These calculated values have been blurred a little, so none is exact.

Question: For a LiF(100)/TiP2S6(100) stack, what is the work of separation in approximate r²SCAN+rVV10? Answer: 0.31 J/m².
If approximate r2SCAN is used for substitutional S on the C site next to a C-site vacancy in 4H-SiC, the resulting binding energy (positive if they attract) (S_C(+1) + v_C(-1) → S_C–v_C(0)) is about 2.6 eV.
The value we adopt for the approximate r2SCAN energy relative to the main interface site (in place of In, in the interior of In0.5Ga0.5P) of an interfacial Si impurity occupying the Al, Ga or In site in the In0.5Al0.5P-on-In0.5Ga0.5P(001) heterostructure (1.55×10¹⁴ per cm²) is about -0.06 eV.
For Al on Hf's site next to Sr on Hf's site in HfO2 (Pca21) (remark: the host may rearrange around Al_Hf–Sr_Hf(-1)), approximate HSE06 gives the binding energy (positive if they attract) (Al_Hf(-1) + Sr_Hf(0) → Al_Hf–Sr_Hf(-1)) as 1.67 eV.
Approximate HSE06+SOC puts the electron barrier from the first layer into the second for In0.125Al0.5625Ga0.3125Sb/Al0.125Ga0.875Sb on GaSb(001) at -0.35 eV.
According to approximate r2SCAN, the segregation energy (from the interior of In0.5Al0.5P) for the In0.5Al0.5P/In0.5Ga0.5P(001) heterojunction with an interfacial F interstitial (1.55×10¹⁴ per cm²) equals 0.0 eV.
The approximate HSE06 result for the metastable transition level below conduction band (-1/-2) of Ga on Zr's site next to Ga on Zr's site in monoclinic ZrO2 (P21/c) is about 4.71 eV.
This section concerns substitutional Hf on the Zr site next to substitutional Si on the Zr site in monoclinic ZrO2 (P21/c, #14), whose binding energy (positive if they attract) (Hf_Zr(0) + Si_Zr(-1) → Hf_Zr–Si_Zr(-1)) in approximate PBE0 is 0.30 eV.
We consider the Fe-on-Ga or Fe-on-In substitutional defect at the interface of In0.5Ga0.5P on (001) GaAs (1.56×10¹⁴ per cm²), for which the approximate r2SCAN segregation energy (from the interior of In0.5Ga0.5P) is about 0.1 eV.
The approximate HSE06 prediction for the migration barrier (in all three dimensions) of Co migration by the interstitial mechanism in SiC (F-43m, 3C, charge 0, unpaired electrons: 1) is 2.34 eV.
System: the C–vacancy pair moving on the O sublattice in monoclinic HfO2 (neutral); functional: approximate r2SCAN; upper bound on the migration barrier (in all three dimensions): about 2.94 eV.
